Machine-learning estimates for possibly hypothetical materials.

crystal; theory; remark; ideal work of separation (W_sep) [J/m²]
monoclinic strontium pyroborate (001)/orthorhombic strontium zirconate (010) interface; ML-r2SCAN+rVV10; this method failed a lab check; 1.5
cubic titanium carbide (100)/orthorhombic BaSiN₂ (010) interface; ML-r2SCAN+rVV10; this method failed a lab check; 0.6
tetragonal CdZnTe₂ (100) [zincblende (110)]/cubic tantalum nitride (100) interface; ML-r2SCAN+rVV10; this method failed a lab check; 0.9
fcc platinum (111)/monoclinic molybdenum dioxide (101̄) interface, fit 2; ML-r2SCAN+rVV10; this method failed a lab check; 2.0